Surrogate-model predictions

According to estimated r2SCAN+rVV10, YCo₅(101̄0) on top of NbC(100) has a W_sep of 3.32 J/m^2.

At the estimated r2SCAN+rVV10 level, TiRe(110) on top of BaGeO₃(001) (remark: this method failed a lab check: work of separation) shows a W_sep of 1.04 J/m^2.

At the estimated r2SCAN+rVV10 level, YZn(100) on top of Nb₃Ge(100) shows a W_sep of 3.54 J/m^2.

According to estimated r2SCAN+rVV10, CoPt(101) on top of Al₄CO₄(110) (remark: this method failed a lab check: work of separation) has a W_sep of 0.93 J/m^2.

At the estimated r2SCAN+rVV10 level, NaLuS₂(0001) on top of Ag₃PSe₄(010) shows a W_sep of 0.4 J/m^2.

According to estimated r2SCAN+rVV10, Tl₂O(0001) on top of BP(100) has a W_sep of 0.46 J/m^2.

At the estimated r2SCAN+rVV10 level, PtCoO₂(0001) on top of LaOBr(001) (remark: this method failed a lab check: work of separation) shows a W_sep of 1.15 J/m^2.

At the estimated r2SCAN+rVV10 level, the interface between V(110) and BaO-terminated BaTiO₃(001) (cubic perovskite structure) (remark: this method failed a lab check: a work of adhesion's change between two substrates) shows a W_sep of 1.23 J/m^2.

According to estimated r2SCAN+rVV10, TaNi₃(100) on top of FeNi(101) has a W_sep of 5.14 J/m^2.

According to estimated r2SCAN+rVV10, Li(110) on top of Tb₂O₂Te(103) (remark: this method failed a lab check: work of separation) has a W_sep of 1.29 J/m^2.

According to estimated r2SCAN+rVV10, Cu₂CdSiTe₄(001) on top of Rh₂S₃(100) has a W_sep of 0.94 J/m^2.

At the estimated r2SCAN+rVV10 level, Pm-3m YPd3(110) on P21/c Ba3As14(010) (remark: this method failed a lab check: work of separation) shows a W_sep of 1.82 J/m^2.